Estimates, from a fitted model

ML-estimated high-frequency relative permittivity
Cd3N2 = 10.4
Hf$_{0.94}$Y$_{0.06}$O$_{1.9}$ = 4.41
CoSnGe2S7 = 6.4
B$_{0.3}$P$_{0.7}$ (R$\bar{3}$m, #166) = 10.5
CeH12Os4 = 8.5
Al$_{0.12}$Ga$_{0.38}$In$_{0.5}$As = 11.0
Cd2 Si1 = 17.5
Pr2Ti2S7 = 10.4